{"formula": "SrCuAlCl3", "sg": "P-1", "xc": "ML-r2SCAN", "hole eff. mass [m_0]": 2.88}
{"formula": "Bi2Yb4Br7", "sg": "P-1", "xc": "ML-r²SCAN+rVV10", "E_f [eV/atom]": -1.74}
{"formula": "GaSbS (100) surface", "sg": "Pnma", "xc": "ML-r²SCAN+rVV10", "surface energy per unit area [J/m²]": 0.29}
{"formula": "MgIn5Ga2TeP7", "sg": "P213", "case": "interstitial P", "xc": "ML-r²SCAN+rVV10 with HSE06 band edges", "remark": "further charges may be stable", "(-1/0) charge transition level above the VBM [eV]": 1.11}
{"formula": "ZrTi2Mo", "sg": "P4/mmm", "case": "(001) surface", "xc": "ML-r2SCAN", "work function Φ [eV]": 3.24}
{"formula": "GaFe2SiSb2Te7", "sg": "P1", "xc": "ML-r²SCAN and r²SCAN+rVV10", "high-frequency relative permittivity": 16.9}
{"formula": "bismuth calcium niobate", "sg": "Cmc2_1", "xc": "ML-HSE06", "high-frequency relative permittivity": 5.00}
{"formula": "Sc2WMg3 (10-11) surface", "sg": "P6_3/mmc", "xc": "ML-r2SCAN", "surface energy per unit area [J/m²]": 1.20}